Estimates, from a fitted model

# ML-estimated energy gap [eV]; ML-estimated formation enthalpy [eV atom⁻¹]; ML-estimated bulk modulus [GPa]
Cs3Sb1.9Bi0.1I9: 1.96 -0.97 12
ordered Ca3Cd2.5Zn0.5P4: 1.68 -0.88 59
Sn2InGaO5: 2.39 -1.74 69
MgTe0.4Se0.6: 3.48 -1.32 47
MnSbS3: 1.45 -0.58 36
triclinic Cd3Li2S4O12 [P-1, triclinic]: 4.94 -1.59 39
Ga2NiSe4 [P-3m1]: 1.17 -0.66 39
Cs2SI5.04Cl0.96: 1.71 -0.84 12